ML-r2SCAN+rVV10 with HSE06 band edges gives the Au(100)/InAs(110) interface (remark: this method failed a lab check) an electron barrier of -0.3 eV.